Properties predicted by machine learning for real and hypothetical materials (not first-principles results).

InTa$_3$N$_4$ (P6$_3$/mmc, No. 194) by ML-PBEsol -> bulk modulus B 261 GPa
CaLa3Cu3Ag15Pd4 (Imm2) by ML-r2SCAN -> bulk modulus B 94 GPa
La$_3$AlTiSe$_7$ (P6$_3$, No. 173) by ML-HSE06 -> electronic contribution to the dielectric constant 7.4
Ba$_2$PdH$_4$ (P1, No. 1), temperature: 300 by ML-r2SCAN -> isotropic average of the lattice thermal conductivity tensor at 300 K without isotopic disorder (phonon Boltzmann equation, r2SCAN meta-GGA) 1.9 W/m·K